Values estimated by a neural network for possibly hypothetical materials (not simulated directly)

Within ML-r²SCAN+U, Sr8Fe2Cr2O13 in C2/m (remark: without LO-TO splitting) is found to have a maximum zone-center phonon frequency (no LO-TO splitting) of 685 1/cm.
the La₄TeSeO₄(0001) surface in P3̄m1 (from the bulk band edges) was studied in ML-r2SCAN, where its ionization potential equals 4.12 eV.